Estimated by a model fitted to DFT

ML-predicted HSE06 predicts that niobium replacing an aluminum atom next to phosphorus substituting for aluminum in wurtzite AlN has a binding energy of the pair in charge state +4 of -1.82 eV.
ML-r2SCAN gives the interstitial Fe atom carrying total charge +1 in InGaZnO4 (space group P2/m) (ordered crystalline) a migration energy of 0.44 eV.
ML-HSE06 gives substitutional magnesium on the silicon sublattice beside chlorine on the oxygen site in zircon-type ZrSiO4 a reaction energy gain for Cl_O(+1) + Mg_Si(0) → Cl_O–Mg_Si(+1) of 1.46 eV.
estimated HSE06 gives a complex of Ti substituting for Ga and an extra, interstitial Li atom in wurtzite GaN an energy lowering upon pairing, Ti_Ga(0) + Li_i(+1) → Ti_Ga–Li_i(+1) of 0.16 eV.
ML-predicted HSE06 gives a vacant aluminum site paired with a copper interstitial in alpha-Al2O3 (space group R-3c) a binding energy (positive if they attract) (v_Al(-1) + Cu_i(+2) → v_Al–Cu_i(+1)) of 3.64 eV.
ML-estimated HSE06 gives one F atom in an interstitial position paired with a single Mg atom replacing Ga at nearest-neighbour distance in In0.5Ga0.5As, with In and Ga in alternate (001) planes (the real alloy is mostly random) a pair binding energy at total charge -2 of 0.01 eV.
estimated HSE06 predicts that the Na interstitial and Na substituting for Ge side by side in rutile GeO2 (space group P42/mnm) (remark: shallow levels aren't counted) has an energy of the -1/-2 transition above the valence band top of 1.33 eV.
ML-predicted HSE06 predicts that interstitial Cu beside a vacancy on the Hf site in monoclinic HfO2 (space group P21/c) (remark: shallow levels aren't counted) has a ε(-2/-3) measured down from the conduction band edge of 2.1 eV.
ML-predicted HSE06 predicts that a complex of a single C atom replacing O and the H interstitial at nearest-neighbour separation in MgO (space group Fm-3m) (remark: shallow levels aren't counted) has a thermodynamic +3/+1 level above the valence band of 1.7 eV.
ML-predicted HSE06 gives an interstitial Mn atom next to the H interstitial in CaF2 (space group Fm-3m) (remark: shallow levels aren't counted) an energy of the 0/-1 transition above the valence band top of 7.49 eV.
ML-estimated HSE06 gives a complex of La in place of one Ga atom and an extra, interstitial Fe atom in zinc-blende GaAs a binding energy for La_Ga(0) + Fe_i(+1) → La_Ga–Fe_i(+1) of 0.17 eV.
ML-predicted HSE06 predicts that the F_O-Ti_La pair in rhombohedral LaAlO3 (space group R-3c) (remark: shallow levels aren't counted) has a ε(+1/0) − E_V of 4.37 eV.
ML-predicted r2SCAN predicts that the 0 state of mobile interstitial Sn in Si2N2O (orthorhombic) has a long-range migration barrier of 0.9 eV.
estimated r2SCAN gives the 0 state of Fe interstitial in Y3Al5O12 (space group Ia-3d) (garnet) a migration barrier of 0.46 eV.
ML-HSE06 predicts that the nearest-neighbour configuration of the Na-on-Si substitution and the As-on-Si substitution in quartz (SiO2) (space group P3221) has a binding energy (positive if they attract) (As_Si(+1) + Na_Si(+1) → As_Si–Na_Si(+2)) of 0.29 eV.
ML-predicted HSE06 predicts that an extra Cr atom between lattice sites and a single Ga atom replacing O on neighbouring sites in bixbyite In2O3 (remark: shallow levels aren't counted) has a ε(+2/+1) referenced to the valence band edge of 1.76 eV.
ML-estimated HSE06 gives Sc at a Si site paired with an O atom at an interstitial site in silicon a pair binding energy at total charge +1 of 1.17 eV.
ML-r2SCAN gives As(i)^+1 in ZnO (wurtzite) a migration enthalpy of 0.79 eV.
estimated HSE06 predicts that substitutional Ga on the Mo sublattice paired with an In_Mo substitution in 2H-MoS2 (space group P63/mmc) (remark: shallow levels aren't counted) has a -2/-3 thermodynamic level (from VBM) of 1.04 eV.
ML-estimated HSE06 predicts that Au migration by the interstitial mechanism in CdTe (space group F-43m) (zinc-blende, charge -1) has a migration barrier of 0.78 eV.
surrogate HSE06 gives one Ga atom in place of a host Sb atom and Ta at a site normally held by Ga side by side in zinc-blende GaSb a binding energy for E_F pinned at the conduction band's bottom of 0.23 eV.
ML-HSE06 predicts that a complex of substitutional P on the O sublattice and the O vacancy in A-type La2O3 has a fixed-charge binding energy (q = +8) of -0.88 eV.
surrogate HSE06 gives the nearest-neighbour configuration of Ti on the Be sublattice and the Fe_Be substitutional defect in wurtzite BeO a binding energy (positive if they attract) (Fe_Be(-2) + Ti_Be(0) → Fe_Be–Ti_Be(-2)) of 1.15 eV.
ML-HSE06 gives a nearest-neighbor pair of C at an O site and substitutional B on the Zr sublattice in monoclinic ZrO2 a charge-neutral pair binding energy of 4.5 eV.
ML-predicted HSE06 gives a vacancy on the O sublattice and a single In atom replacing Zr on neighbouring sites in HfZrO4 (space group Pc) (an ordered alloy) (remark: shallow levels aren't counted) a thermodynamic -2/-3 level above the valence band of 5.26 eV.
ML-estimated HSE06 predicts that a nearest-neighbor pair of interstitial H and interstitial C in zinc-blende ZnSe has a binding energy for C_i(-1) + H_i(+1) → C_i–H_i(0) of 1.79 eV.
ML-predicted HSE06 predicts that a complex of Ga on the Zn site and Mg on the Zn site in zinc-blende ZnS (space group F-43m) has an energy released by the reaction Ga_Zn(+1) + Mg_Zn(0) → Ga_Zn–Mg_Zn(+1) of 0.08 eV.
surrogate HSE06 gives a single Be interstitial next to the N_O substitutional defect in bixbyite Sc2O3 an association energy for N_O(+4) + Be_i(+2) → N_O–Be_i(+6) of -1.6 eV.
ML-estimated HSE06 gives interstitial H next to interstitial K in zinc-blende BAs (remark: shallow levels aren't counted) a ε(+2/+1) measured down from the conduction band edge of 1.66 eV.
estimated HSE06 gives the 1NN complex of the Na_Ga substitutional defect with substitutional Ti on the Ga site in monoclinic Ga2O3 (remark: shallow levels aren't counted) a transition level above valence band (+1/0) of 0.78 eV.
ML-predicted r2SCAN predicts that migration of interstitial O in Si3N4 (space group P63/m) (β-phase, charge +2) has a migration barrier of 1.37 eV.
ML-estimated HSE06 gives the 1NN complex of S on the Se sublattice with one Hf atom in place of a host W atom in bulk 2H-WSe2 a E_B (neutral) of 0.19 eV.